We used a machine-learned model to estimate what the named method would give for every value below; these are not calculations or measurements. Some random noise has been added.

ML-hybrid DFT (HSE06) predicts the association energy for neutral defects (positive if bound) for interstitial C next to interstitial Ni in rutile TiO2 (P42/mnm) to be about 1.3 eV.
For the association energy (energy cost of separating the pair) for neutral pair from neutral constituents for a Cd vacancy neighboring N on the Te site in zinc blende CdTe, the ML-hybrid DFT (HSE06) value is about -0.1 eV.
In this work, the binding energy (positive if they attract) (between neutral defects) for the S–P complex (S_i–P_Sb) in gallium antimonide at the ML-hybrid DFT (HSE06) level is 0.6 eV.
As for Se substituting for Mo and one O atom adsorbed on the sheet in adjacent positions in the monolayer MoTe2 lattice, the neutral-pair binding energy (positive when the pair is more stable than its separate neutral parts) with ML-hybrid DFT (HSE06) comes out at 0.8 eV.
ML-hybrid DFT (HSE06) | a complex of a W atom occupying a Ga lattice site and a N atom occupying an O lattice site in monoclinic Ga2O3 | binding energy (positive means attraction) for neutral pair from neutral constituents | 2.3 eV
Result for a complex of O-site Te and B in an interstitial position (Te_O–Bᵢ) in bixbyite In₂O₃, ML-hybrid DFT (HSE06) level, complex binding energy (energy released on pairing) for neutral defects: -1.38 eV.
[ML-hybrid DFT (HSE06)] The neutral binding energy (referenced to the two isolated neutral defects, positive if pairing is favoured) for a single Pd adatom directly beside the N-on-Mo substitution in monolayer MoTe2 is about 3.4 eV.
The ML-hybrid DFT (HSE06) binding energy for a single Sc adatom directly beside Au substituting for Te in monolayer MoTe2 (remark: all defects neutral) is 1.58 eV.
